# Neural-network predictions for materials that may not exist

ML-r²SCAN run on IrSr/a-HfSiO4 (remark: a learned potential made the glass) finished: work per unit area to separate the interface without relaxation = 1.98 J/m^2
ML-r²SCAN run on Ni3Sc/a-Al2O3 (remark: a learned potential made the glass) finished: work per unit area to separate the interface without relaxation = 2.64 J/m^2
ML-r²SCAN run on crystalline HfW/a-HfO2, with 2 O/nm² at the interface (remark: a learned potential made the glass) finished: work per unit area to separate the interface without relaxation = 3.69 J/m^2
ML-r²SCAN run on IrRh on amorphous HfO2 with 7 O/nm² between them (remark: a learned potential made the glass) finished: work per unit area to separate the interface without relaxation = 1.87 J/m^2
ML-r²SCAN run on crystalline Nb3Pt/a-Al2O3 (remark: a learned potential made the glass) finished: work per unit area to separate the interface without relaxation = 3.03 J/m^2
ML-r²SCAN run on crystalline Ni3Al on amorphous HfO2 with 4.5 O/nm² between them (remark: a learned potential made the glass) finished: work per unit area to separate the interface without relaxation = 3.21 J/m^2
ML-r²SCAN run on crystalline W3HfC4 on amorphous Al2O3 (remark: a learned potential made the glass) finished: work per unit area to separate the interface without relaxation = 1.38 J/m^2
ML-r²SCAN run on Y3Bi/a-SiO2 (remark: a learned potential made the glass) finished: work per unit area to separate the interface without relaxation = 2.29 J/m^2
ML-r²SCAN run on MoSc on amorphous Al2O3 (remark: a learned potential made the glass) finished: work per unit area to separate the interface without relaxation = 3.77 J/m^2
ML-r²SCAN run on Pt3Ba/a-ZrO2 (remark: a learned potential made the glass) finished: work per unit area to separate the interface without relaxation = 1.70 J/m^2
ML-r²SCAN run on largely disordered CaNb/a-Al2O3, with 4.5 O/nm² at the interface (remark: a learned potential made the glass) finished: work per unit area to separate the interface without relaxation = 2.96 J/m^2
ML-r²SCAN run on crystalline Sn3NbC4/a-ZrO2 (remark: a learned potential made the glass) finished: work per unit area to separate the interface without relaxation = 1.19 J/m^2
ML-r²SCAN run on crystalline Ir3Ni/a-Al2O3 (remark: a learned potential made the glass) finished: work per unit area to separate the interface without relaxation = 1.26 J/m^2
ML-r²SCAN run on Ga3Al/a-HfSiO4 (remark: a learned potential made the glass) finished: work per unit area to separate the interface without relaxation = 0.75 J/m^2
ML-r²SCAN run on crystalline Zr3TiN4 on amorphous Al2O3 (remark: a learned potential made the glass) finished: work per unit area to separate the interface without relaxation = 1.63 J/m^2
ML-r²SCAN run on BaCo/a-Al2O3 (remark: a learned potential made the glass) finished: work per unit area to separate the interface without relaxation = 1.94 J/m^2
ML-r²SCAN run on Sb3Tl on amorphous HfSiO4 with 2 O/nm² between them (remark: a learned potential made the glass) finished: work per unit area to separate the interface without relaxation = 0.95 J/m^2
ML-r²SCAN run on largely disordered MgSr on amorphous Al2O3 with 2 O/nm² between them (remark: a learned potential made the glass) finished: work per unit area to separate the interface without relaxation = 2.78 J/m^2
ML-r²SCAN run on W3Si/a-HfO2, with 2 O/nm² at the interface (remark: a learned potential made the glass) finished: work per unit area to separate the interface without relaxation = 2.83 J/m^2
ML-r²SCAN run on Pt3Co/a-HfO2 (remark: a learned potential made the glass) finished: work per unit area to separate the interface without relaxation = 1.67 J/m^2
ML-r²SCAN run on Cr3Rh/a-Al2O3, with 7 O/nm² at the interface (remark: a learned potential made the glass) finished: work per unit area to separate the interface without relaxation = 1.76 J/m^2
ML-r²SCAN run on Sc3Co/a-SiO2 (remark: a learned potential made the glass) finished: work per unit area to separate the interface without relaxation = 3.21 J/m^2
ML-r²SCAN run on crystalline Ti3Ir on amorphous HfO2 (remark: a learned potential made the glass) finished: work per unit area to separate the interface without relaxation = 4.31 J/m^2
ML-r²SCAN run on AuHf/a-HfO2 (remark: a learned potential made the glass) finished: work per unit area to separate the interface without relaxation = 3.30 J/m^2